A fitted model's guesses for possibly hypothetical materials:

ML-r2SCAN meta-GGA run on Li4Sm3LuSi4 (space group P-62m) finished: plasma frequency ωp = 0.87 eV
ML-r²SCAN+rVV10 run on La2GaSb4 (space group P-62m) finished: plasma frequency ωp = 3.84 eV
ML-r2SCAN meta-GGA run on MnRhIr4 (space group C2/m) finished: plasma frequency ωp = 4.22 eV
ML-r²SCAN+U run on MgTi5O10 (space group P2_1/m) finished: plasma frequency ωp = 0.81 eV
ML-r2SCAN meta-GGA run on Ba12Be2AlNiSn2 (space group Immm) finished: plasma frequency ωp = 1.39 eV
ML-r²SCAN+rVV10 run on ReAg2Br6Cl (space group P-6m2) finished: plasma frequency ωp = 0.98 eV
ML-r2SCAN meta-GGA run on La5Zn8Cu10P5 (space group Immm) finished: plasma frequency ωp = 2.99 eV
ML-r2SCAN meta-GGA run on MgV2Pt9 (space group P4/mmm) finished: plasma frequency ωp = 3.63 eV